crystal, space group, functional, energy of zero-point lattice vibrations [meV per atom]
cubic palladium disulfide, "Pa3̄, No. 205", ML-r²SCAN, 38.7
monoclinic Tb₆Th₃Al₂Se₁₂, "P2/m, No. 10", ML-r²SCAN, 24.4
monoclinic K₂Al₂TeS₃, "C2, No. 5", ML-r2SCAN+rVV10, 38.1
orthorhombic Cs₅Sr₃ZrBiTe₆, "Pna2₁, No. 33", ML-r²SCAN, 14.3